Estimates for ideal, clean interfaces

BeTe(110) deposited on LaInO3(110) by surrogate r2SCAN+rVV10 → work of separation (WoS) 0.9 J m⁻²
Ca(111) deposited on YF3(001) (β-YF3 type) by surrogate r2SCAN+rVV10 (remark: this method failed a lab check: a work of adhesion's change between two substrates) → interfacial cleavage energy 1 J m⁻²
Pm-3m LaSn3(100) on P4/mmm BaNb4O6(001) by surrogate r2SCAN+rVV10 → work of separation (WoS) 1.3 J m⁻²
Fddd Ag2SeO4(111) on P42/mnm TiO2(100) by surrogate r2SCAN+rVV10 → work of separation (WoS) 0.5 J m⁻²
Be(10-10) deposited on Zn(0001) by surrogate r2SCAN+rVV10 → work of separation (WoS) 2 J m⁻²
P4/mcc TaTe4(100) on I4/mcm Co2B(110) by surrogate r2SCAN+rVV10 → work of separation (WoS) 1.9 J m⁻²
TaO2(100) deposited on Ba3V2O8(0001) by surrogate r2SCAN+rVV10 (remark: this method failed a lab check: work of separation) → work of separation (WoS) 0.4 J m⁻²
TiN(100) deposited on InF3(01-12) by surrogate r2SCAN+rVV10 (remark: this method failed a lab check: work of separation) → work of separation (WoS) 1.2 J m⁻²
SrBi2Ta2O9(100) deposited on CdO(100) by surrogate r2SCAN+rVV10 → work of separation (WoS) 1.5 J m⁻²
P42/mnm MoO2(001) on Pm-3m Po(100) by surrogate r2SCAN+rVV10 → work of separation (WoS) 1 J m⁻²
V(110) deposited on WB(110) (α-MoB type) by surrogate r2SCAN+rVV10 (remark: this method has passed no lab check, and failed one on pairs that react) → interfacial cleavage energy 5.3 J m⁻²
HfGe2(010) deposited on CsBr(100) by surrogate r2SCAN+rVV10 (remark: this method failed a lab check: work of separation) → work of separation (WoS) 0.3 J m⁻²
YGe(001) deposited on CoSn(10-10) by surrogate r2SCAN+rVV10 → work of separation (WoS) 2.4 J m⁻²
Fm-3m Ag(111) on P63/mcm Mn5Ge3(10-10) by surrogate r2SCAN+rVV10 → work of separation (WoS) 1.9 J m⁻²
Ti2O3(11-20) deposited on Sr4As2O(101) by surrogate r2SCAN+rVV10 (remark: this method failed a lab check: work of separation) → work of separation (WoS) 1.2 J m⁻²
TiSi2(010) [Cmcm] deposited on ThN(100) by surrogate r2SCAN+rVV10 → work of separation (WoS) 3.6 J m⁻²